Predictions of a model fitted to DFT.

Calculations on the (110) facet of intermetallic MnPdAu (I4mm) with ML-r2SCAN yield an E_ads(S) from r2SCAN of -1.3 eV.
Calculations on the (0001) facet of Nb4O3Se6S8 (P-3) with an ML model of the study of adsorption in HSE06 (starting from r2SCAN+rVV10's structures) yield an energy of adsorption of CO from the Heyd–Scuseria–Ernzerhof (HSE06) functional of 0.0 eV.
Calculations on the (041) surface of Ti4AlN2 (Cmcm) with ML-BEEF-vdW, on RPBE's structures yield a ΔE_ads of H* (DFT, BEEF-vdW) of -1.1 eV.
Calculations on the (112) facet of intermetallic Pt5CuAg2 (I4/mmm) with ML-RPBE yield a DFT-RPBE adsorption energy E_ads of N of 0.5 eV.